Surrogate-model predictions

Q: What does ML-predicted r²SCAN+rVV10 give for Pm-3m RuAl(110) on F-43m ZnSe(110) (remark: this method failed a lab check: work of separation)?
A: The work of separation (WoS) is 1.5 J/m².

Q: What does ML-predicted r²SCAN+rVV10 give for the body-centered cubic W(110)/3C-Ag(111) interface?
A: The work of separation (WoS) is 3.3 J/m².